Every entry in this file is a machine-learned estimate of what the listed functional would return, not a calculated or measured result. Some random noise has been added.

With the estimated HSE06 functional, the defect-pair binding energy for the Ru-on-Zn substitution immediately neighbouring an interstitial Li atom in ZnTe (F-43m) (remark: all defects neutral) works out to 0.85 eV.
Note on the C_Ge substitutional defect in the interfacial region of YSb/Ge(001) (remark: an idealized interface): best-site segregation energy (interface minus semiconductor interior) with estimated r2SCAN is -0.4 eV.
When one Sr atom in place of a host Zr atom and one Ti atom in an interstitial position on neighbouring sites in zircon, ZrSiO4 is treated with estimated HSE06, the pair binding energy (neutral charge states, negative if unbound) is 7.40 eV.
Modelling Ag(111) on Ti-ended Mn5Si3-type Ti5Si3(0001) with O at a coverage of 0.86 ML where the two meet (remark: this method has passed no lab check, and failed one on pairs that react) with estimated r2SCAN+rVV10, one finds that the relaxed separation work (lower of the values for leaving the impurity on the film or on the substrate) is 0.71 J/m2.
What does estimated HSE06 give for the defect-pair binding energy (all species neutral, positive for attraction) of a complex of an interstitial Co atom and the Mo interstitial at nearest-neighbour separation in θ-Al2O3? 2.2 eV.
Applied to Ti2N(101) (anti-rutile structure) coated with TiAl(101), with Cr at a dose of 8.8e14 cm^-2 at the boundary (remark: not checked against measurements), estimated r2SCAN gives the relaxed separation work as 4.1 J/m².
As for the Sb(0001)/TaSi2(10-11) (C40 structure) interface after the addition of 4.1e14 atoms/cm² of Mn (remark: this method has passed no lab check, and failed one on pairs that react), the work of separation with estimated r2SCAN+rVV10 comes out at about 1.47 J/m2.
The predicted work of separation after relaxation for Cr(110)/Zr-ended 211 MAX-type Zr2SnC(0001) with 4.1 atoms of Si per square nanometre between film and substrate (remark: not checked against measurements), using estimated r2SCAN, is 3.59 J/m2.
With exchange and correlation described by estimated HSE06, the neutral-pair binding energy (positive when the pair is more stable than its separate neutral parts) for a single Zn adatom adjacent to an added Ag atom on top of the layer in monolayer MoTe2 is 1.53 eV.
Estimated r2SCAN | Mg at a site normally held by Si at the plane of contact between Ti5Sn3 and Si(111) (remark: an idealized interface) | segregation energy (negative when the best interface site is more stable than a site inside the semiconductor) | -2.30 eV
The value we adopt for the estimated HSE06 pair binding energy of one vanadium atom in an interstitial position paired with substitutional As on the Si site at nearest-neighbour distance in hafnon, HfSiO4 (remark: all defects neutral) is 1.4 eV.
Method: estimated r2SCAN; property: film-substrate work of separation (including relaxation, with the impurity remaining on the surface where it is more stable); structure: the interface between Ru(0001) and SrO(001) (rock salt structure) containing 8.7 atoms/nm² of N (remark: not checked against measurements); value: 0.59 J/m2.
When a single Ti interstitial at an interface site in the Pt (fcc)/Ge(001) stack (remark: an idealized interface) is treated with estimated r2SCAN, the energy of segregation (dopant at the optimal interface site minus dopant in the semiconductor) is -3.2 eV.
Note on the first-neighbour pair formed by S on the O sublattice and S at an interstitial site in GeO2 (P42/mnm): pair dissociation energy (energy needed to split the neutral pair into isolated neutral defects) with estimated HSE06 is 0.4 eV.
Our estimated HSE06 estimate of the pair dissociation energy (energy needed to split the neutral pair into isolated neutral defects) for the nearest-neighbour pair of the Y-on-Si substitution and the Bi-on-Si substitution in SiGe (F-43m) is about 1.8 eV.
For the Mg-on-Si substitution placed at the Er (hcp)-on-SiGe(001) interface (remark: an idealized interface), estimated r2SCAN gives the segregation energy (dopant energy at the best interface site minus that inside the semiconductor) as -2.08 eV.
With exchange and correlation described by estimated HSE06, the defect-defect binding energy for substitutional Co in the first coordination shell of Cu at an interstitial site in germanium (remark: all defects neutral) is 1.69 eV.
